ML estimates

Calculations on triclinic Hf2V4Ta5 (space group P-1, no. 2) with ML-r2SCAN yield a first (lowest) plasmon energy of 20 eV.